At the ML-r2SCAN with HSE06 band edges level, a film of Zr3Cu4Si2 on BeTe(001) (remark: this method failed a lab check) shows an electron barrier height of 1.71 eV.
According to ML-r2SCAN with HSE06 band edges, ScIn3 on Si(001), with segregated Au (remark: this method failed a lab check) has an electron barrier height of 0.17 eV.
According to ML-r2SCAN with HSE06 band edges, a film of ScRh on Ga2AsSb(110) (remark: this method failed a lab check) has an electron barrier height of -0.05 eV.
At the ML-r2SCAN with HSE06 band edges level, a film of TiSi2 on ZnO(10-10) (remark: this method failed a lab check) shows an electron barrier height of -0.22 eV.
At the ML-r2SCAN with HSE06 band edges level, a film of Mo3Ga on Si(111) (remark: this method failed a lab check) shows an electron barrier height of 0.45 eV.
At the ML-r2SCAN with HSE06 band edges level, a film of EuSi2 on Si(111) (remark: this method failed a lab check) shows an electron barrier height of 0.54 eV.
At the ML-r2SCAN with HSE06 band edges level, a film of PdAs2 on Ge(110) (remark: this method failed a lab check) shows an electron barrier height of 0.62 eV.
According to ML-r2SCAN with HSE06 band edges, a film of Co2P on AlGaN2(000-1) (remark: this method failed a lab check) has an electron barrier height of 1.77 eV.
At the ML-r2SCAN with HSE06 band edges level, a film of CrB2 on AlGaN2(000-1) (remark: this method failed a lab check) shows an electron barrier height of 1.60 eV.
According to ML-r2SCAN with HSE06 band edges, a film of Mo3Ga on CdZnTe2(001) (remark: this method failed a lab check) has an electron barrier height of 0.87 eV.
At the ML-r2SCAN with HSE06 band edges level, a film of VPd2 on diamond(100) (remark: this method failed a lab check) shows an electron barrier height of 4.02 eV.
At the ML-r2SCAN with HSE06 band edges level, a film of Sc2Sb on Ge(100) (remark: this method failed a lab check) shows an electron barrier height of 0.28 eV.
At the ML-r2SCAN with HSE06 band edges level, a film of CoSn2 on β-Ga2O3(001) (remark: this method failed a lab check) shows an electron barrier height of 0.82 eV.
According to ML-r2SCAN with HSE06 band edges, a film of CaGe2 on AlGaN2(000-1) (remark: this method failed a lab check) has an electron barrier height of 2.51 eV.
According to ML-r2SCAN with HSE06 band edges, a film of TiRe on AlGaSb2(001) (remark: this method failed a lab check) has an electron barrier height of 0.50 eV.
According to ML-r2SCAN with HSE06 band edges, a film of Sc3CoC4 on F-terminated diamond(100) (remark: this method failed a lab check) has an electron barrier height of 0.80 eV.